These calculated values have been blurred a little, so none is exact.

Next is a substitutional Zn impurity (Al or Ga site) at the AlN/GaN(0001) interface (areal density 2.85 × 10¹⁴ cm⁻²), where approximate DFT-r2SCAN puts the segregation energy (from the interior of AlN) at about -0.3 eV.
The conduction band offset (Ge less Si) that approximate DFT-HSE06 assigns to the Ge-on-Si(110) heterointerface is about -0.03 eV.
For a Σ19(331) boundary in copper with sulfur replacing the host atom at the tight site, the segregation energy per defect expected from approximate LDA (VASP, on a learned potential's structure, mesh ang: 32) is -0.29 eV.
In approximate HSE06 + SOC, the electron barrier from the first layer into the second associated with Al0.9375Ga0.0625Sb/In0.875Al0.125As0.625Sb0.375 on In0.1875Ga0.8125Sb(110) is about -1.15 eV.
With the approximate PBE0 functional, the binding energy (positive if they attract) (Al_Si(0) + Ti_Si(0) → Al_Si–Ti_Si(0)) for Al on Si's site next to Ti on Si's site in β-Si3N4 (P63/m) works out to about -0.04 eV.
As for the (As_Si–B_Si) defect complex in alpha-quartz SiO2, the binding energy (positive if they attract) (between neutral defects) with approximate DFT-HSE06 comes out at about 4.11 eV.
For a system consisting of PbI2 on SbI3, the approximate r2SCAN+rVV10 with HSE06 band edges electron barrier from the lower sheet into the upper is about 0.0 eV.
Applied to a substitutional Mn impurity (Al or Ga site) at the AlAs/GaAs(001) interface (areal density 1.56 × 10¹⁴ cm⁻²), approximate DFT-r2SCAN gives the energy relative to the main interface site (in place of Al, in the first atomic layer of AlAs) as 0.0 eV.
According to approximate DFT-r2SCAN, the lowest energy found relative to the nearest pair (charge -1, 4.37 Å apart) for the (Hf_Al–Li_Al) defect complex in AlN equals about 0.56 eV.
In this work, the hole barrier from the lower sheet into the upper for the 2D heterostructure ZrS3/Sb2Te2Se (remark: this method failed a lab check: barrier for holes) at the approximate r2SCAN+rVV10 with HSE06 band edges level is 1.1 eV.
The approximate r2SCAN+rVV10 with HSE06 band edges data give the conduction offset (film less substrate) for Pnma MoO3(100) on Fd-3m La2Zr2O7(110) as -4.2 eV.
Q: What is the approximate HSE06 + SOC electron barrier from the first layer into the second for the ZnTe/AlSb interface grown on GaSb(110) (remark: this method failed a lab check: barrier for electrons)? A: -0.30 eV.
System: Pb substituting for Ge or Si at the interface between Si0.5Ge0.5 and the Ge(001) substrate (areal density 1.55 × 10¹⁴ cm⁻²) (remark: the alloy is an ordered stand-in); functional: approximate DFT-HSE06; shift of the band offsets (Si0.5Ge0.5 less Ge): about 0.00 eV.
The segregation energy at the deepest site obtained with approximate DFT-r2SCAN for titanium containing dissolved sulfur at 600 kelvin is -0.90 eV.
Within approximate DFT-HSE06, the binding energy (positive if they attract) (between neutral defects) for the (Sb_Si–Te_Si) defect complex in Si comes to about 0.75 eV.
Checked the approximate DFT-r2SCAN upper bound on the migration barrier (in all three dimensions) for fluorine diffusing interstitially in tetragonal SrTiO3 (I4/mcm, #140, tetragonal, q = -1) and got 1.12 eV.
